Surrogate-model predictions

## baddeleyite-type HfO2, single Sn atom replacing Hf with the Be-on-Hf substitution as its nearest neighbour
ML-predicted HSE06 results
remark: shallow levels aren't counted
transition level above valence band (0/-2): 1.46 eV